# Neural-network predictions

- InRhO3 (Pnma): ML-HSE estimated smallest direct gap 2.25 eV
- Au2Ba7Mg7O18Zn (P-1): ML-HSE estimated smallest direct gap 3.41 eV
- MoO48Sc11W12 (P2/m): ML-r2SCAN+U estimated smallest direct gap 1.41 eV
- F8Li4Zr (Pnma): ML-r2SCAN+U estimated smallest direct gap 7.24 eV
- CH6GeCl3N3 (P21/c): ML-r2SCAN+rVV10 estimated smallest direct gap 4.25 eV
- Pb3SnTe4 (P4/mmm): ML-r²SCAN estimated smallest direct gap 0.51 eV
- Cs2F6KRu (C2/m): ML-r²SCAN estimated smallest direct gap 0.77 eV
- Cu3F12Li4Ra (Im-3): ML-HSE estimated smallest direct gap 5.45 eV
- Cr3F16Li4Mg2 (Ccc2): ML-HSE estimated smallest direct gap 4.74 eV
- Bi3PS3 (P21/m): ML-HSE estimated smallest direct gap 0.76 eV
- SrCa3P2Au2 (P-1): ML-HSE estimated smallest direct gap 1.05 eV
- Ba5Mg2Cd3O10 (Pm): ML-r²SCAN estimated smallest direct gap 1.74 eV
- CsF6ScV (Imma): ML-HSE estimated smallest direct gap 2.94 eV
- O7Sc2Sn2 (C2/m): ML-HSE estimated smallest direct gap 5.13 eV
- B8CaMgS14 (C2): ML-r²SCAN estimated smallest direct gap 2.95 eV
- H6LiMnRb2 (Ama2): ML-HSE estimated smallest direct gap 2.65 eV